Estimates, from a fitted model

Nominal ML-estimated static dielectric constant of NiMnS₂: 16
Nominal ML-estimated static dielectric constant of Sr2Ta3BiO11: 74